Estimated by a model fitted to DFT

| compound | theory | remark | result |
|---|---|---|---|
| P63/mmc Pm(0001) on P63/mmc Mo2GaC(10-12) | surrogate r2SCAN+rVV10 | - | ideal work of separation (W_sep) 3.33 J/m2 |
| film of Nb₃Sn(100) [Pm3̄n] on Cu₃TaS₄(100) [P4̄3m] | surrogate r2SCAN+rVV10 | this method failed a lab check: work of separation | ideal work of separation (W_sep) 1.83 J/m2 |
| film of PtCoO₂(011̄2) [R3̄m] on LaP(100) [Fm3̄m] | surrogate r2SCAN+rVV10 | this method failed a lab check: work of separation | ideal work of separation (W_sep) 1.7 J/m2 |
| R-3m Ti8C5(01-12) on P4/nmm BaZrN2(001) | surrogate r2SCAN+rVV10 | this method failed a lab check: work of separation | ideal work of separation (W_sep) 1.47 J/m2 |
| Ru(0001) on MoSi2(001) (molybdenum disilicide structure) | surrogate r2SCAN+rVV10 | this method has passed no lab check, and failed one on pairs that react | separation work 4.68 J/m2 |
| film of TiTe₂(0001) [P3̄m1] on Na₂O(111) [Fm3̄m] | surrogate r2SCAN+rVV10 | this method failed a lab check: work of separation | ideal work of separation (W_sep) 0.42 J/m2 |
| film of YH₂(111) [Fm3̄m] on Ti₅Al₂C₃(0001) [R3̄m] | surrogate r2SCAN+rVV10 | - | ideal work of separation (W_sep) 2.28 J/m2 |
| film of Co₂MnSi(110) [Fm3̄m] on KHoS₂(101̄4) [R3̄m] | surrogate r2SCAN+rVV10 | this method failed a lab check: work of separation | ideal work of separation (W_sep) 1.21 J/m2 |
| Fm-3m LaMg3(110) on P-3m1 MgI2(0001) | surrogate r2SCAN+rVV10 | this method failed a lab check: work of separation | ideal work of separation (W_sep) 0.24 J/m2 |
| film of Ti₃AlC₂(0001) [P6₃/mmc] on PbSb₂O₆(112̄0) [P3̄1m] | surrogate r2SCAN+rVV10 | this method failed a lab check: work of separation | ideal work of separation (W_sep) 4.93 J/m2 |
| film of YPd₃(111) [Pm3̄m] on PdCoO₂(0001) [R3̄m] | surrogate r2SCAN+rVV10 | - | ideal work of separation (W_sep) 4.27 J/m2 |
| film of ZnS(110) [F4̄3m] on PrAlO₃(112̄0) [R3̄c] | surrogate r2SCAN+rVV10 | - | ideal work of separation (W_sep) 1.21 J/m2 |
| film of MgCu₂(111) [Fd3̄m] on Ti₃Al(0001) [P6₃/mmc] | surrogate r2SCAN+rVV10 | - | ideal work of separation (W_sep) 3.89 J/m2 |
| Fm-3m HoS(100) on I4/mcm Cr5B3(001) | surrogate r2SCAN+rVV10 | - | ideal work of separation (W_sep) 3.06 J/m2 |
| film of Sc₂C(0001) [P3̄m1] on Ba₃Nb₂O₈(0001) [R3̄m] | surrogate r2SCAN+rVV10 | this method failed a lab check: work of separation | ideal work of separation (W_sep) 0.63 J/m2 |
| film of Ni₃C(011̄2) [R3̄c] on BeO(101̄0) [P6₃mc] | surrogate r2SCAN+rVV10 | this method failed a lab check: work of separation | ideal work of separation (W_sep) 1.38 J/m2 |